Estimates for ideal, clean interfaces

{"compound": "ZrRh₃(111) on a CrSb(0001) substrate", "method": "ML-predicted r²SCAN+rVV10", "ideal work of separation (W_sep) [J/m²]": 3.21}
{"compound": "Pd₃Te₂(010) on a FeNi(001) substrate", "method": "ML-predicted r²SCAN+rVV10", "ideal work of separation (W_sep) [J/m²]": 2.82}
{"compound": "Ir(110) on a Re(0001) substrate", "method": "ML-predicted r²SCAN+rVV10", "ideal work of separation (W_sep) [J/m²]": 5.56}
{"compound": "MoB₂(011̄2) on a Ti(101̄1) substrate", "method": "ML-predicted r²SCAN+rVV10", "ideal work of separation (W_sep) [J/m²]": 5.57}
{"compound": "Ba₃SnO(100) on an Y₄C₅(100) substrate", "method": "ML-predicted r²SCAN+rVV10", "ideal work of separation (W_sep) [J/m²]": 1.55}
{"compound": "LaSe(100) on a CoAl(100) substrate", "method": "ML-predicted r²SCAN+rVV10", "ideal work of separation (W_sep) [J/m²]": 3.08}
{"compound": "Fm-3m PbSe(110) on Pna21 ZnCl2(010)", "method": "ML-predicted r²SCAN+rVV10", "ideal work of separation (W_sep) [J/m²]": 0.56}
{"compound": "ZrS(001) on a TiW(100) [bcc (100)] substrate", "method": "ML-predicted r²SCAN+rVV10", "ideal work of separation (W_sep) [J/m²]": 2.28}
{"compound": "Ti₂AlN(0001) on a BaCO₃(100) substrate", "method": "ML-predicted r²SCAN+rVV10", "remark": "this method failed a lab check: work of separation", "ideal work of separation (W_sep) [J/m²]": 1.43}
{"compound": "PtGe(011) on a Cu₃Au(100) substrate", "method": "ML-predicted r²SCAN+rVV10", "ideal work of separation (W_sep) [J/m²]": 2.49}
{"compound": "Imm2 Cu2GeTe3(010) on P-31m Ta2N(11-2-1)", "method": "ML-predicted r²SCAN+rVV10", "ideal work of separation (W_sep) [J/m²]": 1.98}
{"compound": "Nb₅B₆(010) on a Ni₂Si(100) substrate", "method": "ML-predicted r²SCAN+rVV10", "ideal work of separation (W_sep) [J/m²]": 5.1}
{"compound": "Pnma CaSnO3(001) on Pnma SrSnO3(001)", "method": "ML-predicted r²SCAN+rVV10", "ideal work of separation (W_sep) [J/m²]": 3.25}
{"compound": "CoSn(202̄1) on a HfW₂(111) substrate", "method": "ML-predicted r²SCAN+rVV10", "ideal work of separation (W_sep) [J/m²]": 4.39}
{"compound": "Nb₃Sn(111) on a ScCl₃(0001) substrate", "method": "ML-predicted r²SCAN+rVV10", "remark": "this method failed a lab check: work of separation", "ideal work of separation (W_sep) [J/m²]": 0.48}
{"compound": "Ni(100) on a NdZn(110) substrate", "method": "ML-predicted r²SCAN+rVV10", "ideal work of separation (W_sep) [J/m²]": 3.42}